A fitted model's guesses for materials that may not exist:

ML-HSE06 gives amorphous Ga–Ge–Si–Te (14 at.% Ga, 23 at.% Ge, 6 at.% Si and 57 at.% Te) (remark: a learned potential made the glass) a predicted gap without tail states of 1.42 eV.
ML-r2SCAN+D3 predicts that amorphous As–Te–S (16 at.% As, 59 at.% Te and 25 at.% S) (remark: a learned potential made the glass) has a predicted gap without tail states of 1.06 eV.
ML-r2SCAN+D3 predicts that amorphous arsenic-sulfur (50 at.% As and 50 at.% S) (remark: a learned potential made the glass) has a predicted gap without tail states of 1.92 eV.
ML-HSE06 gives amorphous Al-Si-O-N (cation ratio Al:Si = 61:39, N/(N+O) = 0.13) (remark: a learned potential made the glass) a predicted gap with tail states of 4.66 eV.
ML-HSE06 predicts that amorphous As83La17 oxynitride with 14% N (remark: a learned potential made the glass) has a predicted gap with tail states of 3.85 eV.
ML-HSE06 predicts that amorphous Si-Mg-O-N (cation ratio Si:Mg = 91:9, N/(N+O) = 0.27) (remark: a learned potential made the glass) has a predicted gap with tail states of 4.70 eV.
ML-HSE06 gives amorphous Ta51C49 oxide (remark: a learned potential made the glass) a predicted gap with tail states of 4.69 eV.
ML-HSE06 predicts that amorphous As42Te42Se16 (remark: a learned potential made the glass) has a predicted gap without tail states of 1.50 eV.